## Al9 Au6 Ni1 Sc10 [I4/mmm]
ML-r²SCAN results
Im(ε) at 633 nm: 19.9